ML-r2SCAN with HSE06 band edges predicts that a LaH₂/InGaAs₂(110) Schottky contact (remark: this method failed a lab check) has an n-type Schottky barrier height of -0.2 eV. ML-r2SCAN with HSE06 band edges gives a Ti₂Pd/ZnO(0001) Schottky contact (remark: this method failed a lab check) an n-type Schottky barrier height of -0.7 eV. ML-r2SCAN with HSE06 band edges predicts that a LaNi₃/GaP(110) Schottky contact (remark: this method failed a lab check) has an n-type Schottky barrier height of 1.2 eV. ML-r2SCAN with HSE06 band edges predicts that YAg on Ge(111) (remark: this method failed a lab check) has an n-type Schottky barrier height of 0.3 eV. ML-r2SCAN with HSE06 band edges predicts that a CoSn₂/BAs(001) Schottky contact (remark: this method failed a lab check) has an n-type Schottky barrier height of 1.4 eV. ML-r2SCAN with HSE06 band edges gives Zr2Si on O-terminated diamond(001) (remark: this method failed a lab check) an n-type Schottky barrier height of 3.1 eV. ML-r2SCAN with HSE06 band edges gives a Re/3C-SiC(100) Schottky contact (remark: this method failed a lab check) an n-type Schottky barrier height of 0.6 eV. ML-r2SCAN with HSE06 band edges gives a RhSn/ZnO(0001) Schottky contact (remark: this method failed a lab check) an n-type Schottky barrier height of -0.2 eV. ML-r2SCAN with HSE06 band edges predicts that BeCu on β-Ga2O3(001) (remark: this method failed a lab check) has an n-type Schottky barrier height of 0.0 eV. ML-r2SCAN with HSE06 band edges gives a WIr₃/AlGaN₂(0001̄) Schottky contact (remark: this method failed a lab check) an n-type Schottky barrier height of 2.1 eV. ML-r2SCAN with HSE06 band edges gives PdZn on AlGaN2(0001) (remark: this method failed a lab check) an n-type Schottky barrier height of 1.9 eV. ML-r2SCAN with HSE06 band edges predicts that an AuSn/ZnO(0001̄) Schottky contact (remark: this method failed a lab check) has an n-type Schottky barrier height of 0.2 eV. ML-r2SCAN with HSE06 band edges gives an YIn₃/InAlP₂(001) Schottky contact (remark: this method failed a lab check) an n-type Schottky barrier height of 0.8 eV. ML-r2SCAN with HSE06 band edges predicts that TiCr2 on AlGaAs2(110) (remark: this method failed a lab check) has an n-type Schottky barrier height of 0.7 eV. ML-r2SCAN with HSE06 band edges gives Ag3In on GaN(10-10) (remark: this method failed a lab check) an n-type Schottky barrier height of 1.2 eV. ML-r2SCAN with HSE06 band edges gives an AuCu₃/Cd₂SeTe(110) Schottky contact (remark: this method failed a lab check) an n-type Schottky barrier height of 0.0 eV.